Calculated results with some random noise added

Task: estimate the approximate HSE06 result for Au interstitial migration in rutile titanium dioxide (P4_2/mnm) (charge state +1).
Answer: Em along [0 0 1] 0.63 eV

Q: What does approximate HSE06 give for Ge-vacancy-assisted migration of Ge-site Sc in rutile germania (P4_2/mnm) (charge state -5) (remark: The guest and the vacancy have formal charges of one sign, so they may repel, and be kept together only by the definition)?
A: The Em along [0 0 1] is 2.87 eV.

Q: What does approximate HSE06 give for Zr migration by the vacancy mechanism in In2O3 (Ia-3) (bixbyite, on In's site, paired with a vacancy of In, charge -2)?
A: The E_mig for 3D diffusion is 2.5 eV.

Q: What does approximate r²SCAN give for Co migration by the interstitial mechanism in BAs (F-43m) (zinc-blende, charge 0, unpaired electrons: 1)?
A: The E_mig for 3D diffusion is 1.33 eV.

Task: estimate the approximate r²SCAN result for Ni interstitial migration in rhombohedral LAO (R-3c) (charge state +2) (remark: At the highest saddle the closed shell isn't the lowest electronic state; If the spin changes on the way, to 2 unpaired electrons, the barrier in r2SCAN could be as low as 2.36 eV; If the spin changes on the way, to 2 unpaired electrons, the barrier in HSE06 could be as low as 2.08 eV).
Answer: Em along [1 2 -1] 3.08 eV

Q: What does approximate HSE06 give for Si interstitial migration in zinc-blende boron nitride (F-43m) (charge state 0) (remark: At the highest saddle the closed shell isn't the lowest electronic state)?
A: The E_mig for 3D diffusion is 5.81 eV.

Q: What does approximate r²SCAN give for Ru interstitial migration in polar orthorhombic hafnia (Pca2_1) (charge state +1, unpaired electrons: 1)?
A: The Em along [0 0 1] is 2.53 eV.

Q: What does approximate r²SCAN give for Be interstitial migration in rhombohedral yttrium oxyfluoride (R-3m) (charge state +2)?
A: The 2D migration barrier in the (0 0 1) plane is 0.94 eV.

Task: estimate the approximate r²SCAN result for Br interstitial migration in CdTe (cadmium telluride) (charge state +1).
Answer: E_mig for 3D diffusion 0.54 eV

Q: What does approximate r²SCAN give for La-vacancy-assisted migration of La-site Sc in hexagonal lanthana (P-3m1) (charge state -3)?
A: The 2D migration barrier in the (0 0 1) plane is 1.7 eV.

Task: estimate the approximate r²SCAN result for O-vacancy-assisted migration of O-site Cl in zircon-type ZrSiO4 (I4_1/amd) (charge state +1) (remark: At the highest saddle the closed shell isn't the lowest electronic state).
Answer: E_mig for 3D diffusion 4.59 eV

Task: estimate the approximate r²SCAN result for Mn interstitial migration in 3C-silicon carbide (F-43m) (charge state +2, unpaired electrons: 5).
Answer: E_mig for 3D diffusion 2.62 eV